Approximate values: calculated results with some random noise added.

Turning to vanadium migration by the vacancy mechanism in Au (Fm-3m, fcc, on Au's site, paired with a vacancy of Au), the approximate r²SCAN vacancy formation energy amounts to about 0.49 eV.
Question: For migration of the Si_Cu–V_Cu pair in Cu, what is the vacancy formation energy in approximate r²SCAN? Answer: about 1.34 eV.
According to approximate r²SCAN, the vacancy formation energy for migration of the Al_Cu–V_Cu pair in Cu equals 0.9 eV.
The vacancy formation energy obtained with approximate r²SCAN for migration of the Co_Pt–V_Pt pair in Pt (remark: In r2SCAN the guest polarises the host, so that the supercell has 24 Bohr magnetons at the lowest form, and 20 at the saddle; The program warned of saddle_point at the lowest form or on the highest hop, so an electronic state may not be the lowest) is 0.5 eV.
When migration of the Ta_Cu–V_Cu pair in Cu is treated with approximate r²SCAN, the vacancy formation energy is 1.0 eV.
The table lists the approximate r²SCAN vacancy formation energy for migration of the Sn_Al–V_Al pair in Al as about 0.8 eV.
Entry for migration of the Mg_Pt–V_Pt pair in Pt: approximate r²SCAN vacancy formation energy = 0.41 eV.
What does approximate r²SCAN give for the vacancy formation energy of migration of the Cu_Ir–V_Ir pair in Ir? 1.6 eV.
We consider migration of the Mo_W–V_W pair in W, for which the approximate r²SCAN vacancy formation energy is 3.12 eV.
The approximate r²SCAN data give the vacancy formation energy for Ru migration by the vacancy mechanism in Cu (Fm-3m, fcc, on Cu's site, paired with a vacancy of Cu) as about 1.42 eV.
For the vacancy formation energy of migration of the Cu_Ag–V_Ag pair in Ag, approximate r²SCAN yields 1.01 eV.
For migration of the Ga_W–V_W pair in W, the vacancy formation energy at the approximate r²SCAN level of theory is 3.79 eV.
For Pt migration by the vacancy mechanism in Cu (Fm-3m, fcc, on Cu's site, paired with a vacancy of Cu), we find the approximate r²SCAN vacancy formation energy to be 1.22 eV.
